In what follows, the ML-estimated bulk modulus of Ir$_{2}$Mo$_{4}$O$_{21}$Yb$_{6}$ is taken as 138 GPa.

What's the ML-estimated incompressibility of Ga3PbTe3BSe3? It's 28.7 GPa.

The reference value for the ML-estimated modulus of compression of Mg0.975Al0.102Si0.8759Ge0.0461O2.974 is 119 GPa.

The ML-estimated bulk modulus of NbCo is 233 GPa.